MgTa2Co3Sb3 (Cc) / ML-r2SCAN / r2SCAN electronic dielectric constant: 18
BaHo₂O₅Pd (P4/mbm) / ML-r2SCAN / high-frequency dielectric constant ε_∞: 5.1
Ba₆O₁₄PoW₂ (I4̄) / ML-HSE06 / high-frequency dielectric constant ε_∞: 4.1
SrIr2O4 (Pnma) / ML-HSE06 / high-frequency dielectric constant ε_∞: 6.3
Al₃GaTe₆ (I4/mmm) / ML-r2SCAN / r2SCAN electronic dielectric constant: 7.6
scandium orthoarsenate (Cmcm) / ML-PBEsol+U / high-frequency dielectric constant ε_∞: 3.7
In₇O₈RhSi (F4̄3m) / ML-HSE06 / high-frequency dielectric constant ε_∞: 6.1
Au2(O2)F6 (P-31m) / ML-HSE06 / high-frequency dielectric constant ε_∞: 4.0
Ga₂Ge₃Os₃ (P4̄n2) / ML-r2SCAN / high-frequency dielectric constant ε_∞: 21
B₂FeO₆Y (P6₃/m) / ML-r2SCAN / r2SCAN electronic dielectric constant: 3.9
Ca₃NaO₆Os (R3̄c) / ML-HSE06, on the structure from r²SCAN / ion-clamped dielectric constant from the HSE06 hybrid functional: 4.0
BBrCa₂Cu₃N₃ (R3̄) / ML-HSE06 / high-frequency dielectric constant ε_∞: 5.0
NaCo2Cu3AgF14 (C2/c) / ML-r²SCAN+U and HSE06 / high-frequency dielectric constant ε_∞: 2.7
TlAlTe2 (I4/mcm) / ML-r2SCAN / high-frequency dielectric constant ε_∞: 10
BiCaKO₆Te (P1̄) / ML-r2SCAN / r2SCAN electronic dielectric constant: 4.3
Ge₂K₂MgO₆ (C222₁) / ML-HSE06 / high-frequency dielectric constant ε_∞: 2.6
Ba₂N₂O₃SiTi (P6̄2m) / ML-PBE0 / high-frequency dielectric constant ε_∞: 4.5
Ba₇Cu₁₆MnO₁₆ (I4̄2m) / ML-r2SCAN / high-frequency dielectric constant ε_∞: 5.6
HfN₄Si₂ (R3̄m) / ML-r2SCAN / r2SCAN electronic dielectric constant: 5.3
BaGe₃HfO₉ (P2₁) / ML-r2SCAN / r2SCAN electronic dielectric constant: 3.2
P₂STe₂ (R3̄m) / ML-HSE06 / high-frequency dielectric constant ε_∞: 28
KCuS (Pnma) / ML-HSE06 / high-frequency dielectric constant ε_∞: 3.3
BiO₆SnV (P4₂nm) / ML-HSE06 / high-frequency dielectric constant ε_∞: 6.1
K₄O₁₇Si₄U₃ (Fm3̄m) / ML-HSE06 / high-frequency dielectric constant ε_∞: 3.3
Sr3O(CO4) (I4/mcm) / ML-HSE06 / high-frequency dielectric constant ε_∞: 3.0
Nb₃O₂₄P₆Rh (R3) / ML-r2SCAN / high-frequency dielectric constant ε_∞: 3.6
F₆GaNaRb₂ (R3̄m) / ML-HSE06 / high-frequency dielectric constant ε_∞: 2.0
Rb6SiH3I5 (P3m1) / ML-r2SCAN / r2SCAN electronic dielectric constant: 2.8
yttrium molybdate (P4₂/nmc) / ML-r²SCAN and HSE06 / high-frequency dielectric constant ε_∞: 3.2
GaMoO₆Y (P3) / ML-r2SCAN / r2SCAN electronic dielectric constant: 4.8
Ga₆O₁₂SeSr₄ (I4̄3m) / ML-HSE06 / high-frequency dielectric constant ε_∞: 2.9
Ga₄Ge₄O₁₃ (P2₁) / ML-r2SCAN / r2SCAN electronic dielectric constant: 3.5